formula & symmetry & case & theory & surface energy [J/m^2] \\
\hline
orthorhombic Ba-Pt-Ag-Sn compound Ba$_{3}$PtAg$_{2}$Sn$_{3}$ & #36 & (0 1 0) slab & ML-DFT (r2SCAN) & 0.5 \\
rhombohedral bismuth scandium oxide (BiScO$_{3}$) & #161 & (01$\bar{1}$5) slab & ML-r2SCAN+rVV10 & 1.3 \\
orthorhombic AsHfSe & #71 & (0 1 0) slab & ML-r2SCAN+rVV10 & 0.9 \\
Sc5Co2 & C2/c & (100) surface & ML-DFT (r2SCAN) & 1.3 \\